Surrogate-model predictions

| Crystal | Method | Remark | W_sep [J m-2] |
|---|---|---|---|
| Nb2AlC (0001) on TaS2 (0001) | estimated r²SCAN+rVV10 | - | 3.02 |
| Nb3Si2 (111) on fcc Co (100) | estimated r²SCAN+rVV10 | - | 4.21 |
| PdTe (0001) on RbLaSe2 (11-20) | estimated r²SCAN+rVV10 | this method failed a lab check: work of separation | 0.83 |
| VH2 (111) on Pt2Si (100) | estimated r²SCAN+rVV10 | - | 2.3 |
| WN (10-10) on MoSi2 (101) | estimated r²SCAN+rVV10 | - | 2.06 |
| SrHg (100) on La2O2S (01-11) | estimated r²SCAN+rVV10 | this method failed a lab check: work of separation | 0.86 |
| ZrN (100) on YPt3 (110) | estimated r²SCAN+rVV10 | - | 3.19 |
| P-3m1 Co2AlSi2(11-20) on Fm-3m Tl2PtCl6(100) | estimated r²SCAN+rVV10 | this method failed a lab check: work of separation | 0.51 |
| Nb3Ge (111) on fcc Co (110) | estimated r²SCAN+rVV10 | - | 4.44 |
| Pm-3n W(110) on Cmcm YGe(010) | estimated r²SCAN+rVV10 | - | 3.29 |
| P63/mmc Nb2GaC(0001) on P-3m1 PtSe2(0001) | estimated r²SCAN+rVV10 | - | 2.39 |
| Pd4Se (100) on Cu2ZnSnS4 (001) | estimated r²SCAN+rVV10 | this method failed a lab check: work of separation | 1.91 |